Machine-learning estimates, not calculations

Al(100) grown on K2SO4(001) by ML-estimated r2SCAN+rVV10 (remark: this method failed a lab check: work of separation) => separation work 0.24 J/m2
TiAl(110) grown on rhombohedral BaTiO3(11-20) by ML-estimated r2SCAN+rVV10 (remark: this method failed a lab check: work of separation) => separation work 1.58 J/m2
Pt(111)/brookite-structured TiO2(110) by ML-estimated r2SCAN+rVV10 (remark: this method failed a lab check: a work of adhesion's change between two substrates) => ideal work of separation (W_sep) 0.86 J/m2
P63/mmc Be(0001) on Pnma PdGe(011) by ML-estimated r2SCAN+rVV10 => separation work 1.94 J/m2
V3Si(100) grown on ZrS(001) by ML-estimated r2SCAN+rVV10 => separation work 1.9 J/m2
Fm-3m Li2Se(110) on Fd-3m Y2Ti2O7(110) by ML-estimated r2SCAN+rVV10 => separation work 0.63 J/m2
IrO2(110) grown on BeO(11-20) by ML-estimated r2SCAN+rVV10 (remark: this method failed a lab check: work of separation) => separation work 0.91 J/m2
NaScO2(10-14) grown on Ag2MoO4(110) by ML-estimated r2SCAN+rVV10 => separation work 0.84 J/m2